Properties predicted by machine learning for possibly hypothetical materials (not calculations).

Ru (10-10)/monolayer TiS3 contact
functional: ML-r2SCAN+rVV10 with HSE06 band edges
remark: this method failed a lab check
electron barrier: 0.05 eV

BaInBr (space group R-3m)
functional: ML-r2SCAN+rVV10
formation energy: -1.53 eV/atom

K2SnI6 (space group Fm-3m)
functional: ML-r2SCAN+rVV10
hole mass: 1.01 m_e

Si0.0625Ge0.9375/Si on GaAs(001)
functional: ML-HSE06 + SOC
remark: this method failed a lab check
hole barrier from the first layer into the second: 0.56 eV

a-Bi0.63Lu0.37O0.6N0.6
functional: ML-r2SCAN+rVV10
remark: a learned potential made the glass
density: 8.66 g/cm³

crystalline MoTiN2/HfO2 stack
functional: ML-r2SCAN meta-GGA
remark: a learned potential made the glass; this method failed a lab check
effective work function: 3.83 eV

monoclinic TaON (100) grown on rhombohedral CaPtF6 (01-12)
functional: ML-r2SCAN+rVV10
remark: this method failed a lab check
work of separation: 0.98 J/m²

Ca4La2SnSb5 (space group P-3)
functional: ML-r2SCAN meta-GGA
plasma frequency: 1.58 eV

Sr2AuFe2N3 (space group C2/c)
functional: ML-r2SCAN meta-GGA
electron effective mass: 1.00 m_e

AlSb0.4375As0.5625/In0.3125Al0.375Ga0.3125As0.6875Sb0.3125 heterostructure, (001) orientation, at the in-plane lattice constant of MgSe0.5625Te0.4375
functional: ML-HSE06 + SOC
remark: this method failed a lab check
electron barrier from the first layer into the second: -0.37 eV

KCeNbO5 (space group C2/c)
functional: ML-r2SCAN meta-GGA
electron effective mass: 48 m_e

Ag2SnTe3 (space group Cmc2_1), (1 0 0) surface plane
functional: ML-r2SCAN+rVV10
ionization potential: 5.14 eV

amorphous SiO2/HfO2 stack with an oxide layer whose cations are 75% actinium and 25% silver
functional: ML-r2SCAN meta-GGA
remark: a learned potential made the glass; this method failed a lab check; the HfO2 is largely crystalline
threshold shift: -0.802 V

Ag3SbSe3 (space group P2_1/c), Sb_Ag + Ag_Sb antisite pair, charge: 0
functional: ML-r2SCAN+rVV10
energy to exchange two nearby atoms: 1.35 eV

LiCa2Pd3 (space group R-3m)
functional: ML-r2SCAN meta-GGA
shear modulus: 29.0 GPa

amorphous SiO2/HfO2 stack with an oxide layer whose cations are 75% yttrium and 25% magnesium
functional: ML-r2SCAN meta-GGA
remark: a learned potential made the glass; this method failed a lab check; the HfO2 is largely crystalline
threshold shift: -0.390 V